Rough figures, taken from calculations and perturbed at random.

Approximate HSE06 (+/0) charge transition level above the VBM for a native C interstitial next to a B-on-Si substitution in 4H-silicon carbide: about 1.8 eV.
Next is Mg on In's site next to Zn on In's site in bixbyite In2O3 (Ia-3), where approximate HSE06 puts the (0/2−) charge transition level above the VBM at 1.37 eV.
Approximate HSE06 | a W-on-Hf substitution next to an Al-on-Hf substitution in HZO (HfZrO4) (Pc, no. 7, ordered alloy) | (2+/+) charge transition level above the VBM | 0.56 eV
Our approximate PBE0 estimate of the (0/−) charge transition level above the VBM for Al on La's site next to a vacancy of O in hexagonal La2O3 (P-3m1) is about 5.75 eV.
Method: approximate r2SCAN; property: (0/−) charge transition level above the VBM; structure: Ga on As's site next to In on Ga's site in zinc-blende GaAs (F-43m); value: about 0.17 eV.
In the case of a Hf-on-Al substitution next to a Be-on-Al substitution in aluminum nitride (AlN), the (+/0) charge transition level above the VBM from approximate r2SCAN is about 0.25 eV.
Approximate HSE06 (4+/3+) charge transition level above the VBM for C on N's site next to Sc on Al's site in wurtzite AlN (P63mc) (remark: C_N–Sc_Al(+4) may not be converged): about 0.00 eV.
For O on F's site next to a vacancy of F in CaF2 (Fm-3m), the (+/0) charge transition level above the VBM expected from approximate r2SCAN is 2.93 eV.
The predicted (5+/3+) charge transition level above the VBM for S on O's site next to interstitial Li in monoclinic HfO2 (P21/c) (remark: S_O–Li_i(+5) may not be converged; a level of S_O–Li_i may be missing), using approximate r2SCAN, is 0.56 eV.
For a La-on-Zr substitution next to a C-on-O substitution in monoclinic zirconium dioxide, approximate r2SCAN gives the (−/3−) charge transition level above the VBM as 3.02 eV.
The approximate HSE06 number for the (−/2−) charge transition level above the VBM of a C-on-N substitution next to a Be-on-Al substitution in aluminum nitride (AlN) is about 2.67 eV.
The entry for a Zr-on-Y substitution next to a Hf-on-Y substitution in cubic yttria records the approximate HSE06 (+/0) charge transition level above the VBM as about 4.75 eV.
We consider an interstitial H atom next to a Ca-on-Al substitution in corundum (aluminum oxide), for which the approximate HSE06 (+/0) charge transition level above the VBM is about 0.80 eV.
Using approximate PBE0, we find that the (+/0) charge transition level above the VBM for La on Hf's site next to a vacancy of O in HfZrO4 (Pc, an ordered alloy) is 4.5 eV.
Method: approximate HSE06; property: (0/2−) charge transition level above the VBM; structure: a P-on-Si substitution next to a C-on-N substitution in sinoite (disilicon dinitride oxide); value: about 5.8 eV.
Approximate r2SCAN | Be on In's site next to a vacancy of P in zinc-blende InP (F-43m) | (2+/0) charge transition level above the VBM | about 0.56 eV
In the approximate PBE0 description of an interstitial H atom next to a N vacancy in h-boron nitride (P63/mmc, no. 194), the (0/−) charge transition level above the VBM is 5.3 eV.
